Machine-learning estimates, not calculations

We ran ML-estimated hybrid DFT (HSE06) on the Cu-Ti pair (Cu_{i}–Ti_{Hf}) in monoclinic hafnium oxide and found that its Eb (Ti_{Hf}[-1] + Cu_{i}[0] ⇌ (Ti_{Hf}–Cu_{i})[-1], positive means attraction) is 0.85 eV. We ran ML-predicted hybrid DFT (HSE06) on the Mg-Ba pair (Mg_{Y}–Ba_{Y}) in cubic yttrium oxide in Ia-3 and found that its Eb (Ba_{Y}[0] + Mg_{Y}[0] ⇌ (Ba_{Y}–Mg_{Y})[0], positive means attraction) is 1.13 eV. We ran ML-hybrid DFT (HSE06) on the Co-Y pair (Co_{i}–Y_{Ti}) in tetragonal strontium titanate (remark: shallow levels aren't counted) and found that its ε(+1/0) − Ev is 2.13 eV. We ran ML-estimated hybrid DFT (HSE06) on the C-Ga pair (C_{i}–Ga_{Ge}) in zinc-blende GeSi in F-43m (ordered arrangement of the alloy atoms) (remark: shallow levels aren't counted) and found that its ε(0/-1) − Ev is 0.52 eV.